compound & symmetry & system & theory & E_surf [J m⁻²] \\
\hline
(021) Ga2Mg2Se5 surface & Cmc21 & - & ML-rev-vdW-DF2 & 0.42 \\
copper(II) gallate (CuGa2O4) & Pnma & (001)-oriented surface & ML-DFT-r2SCAN & 1.09 \\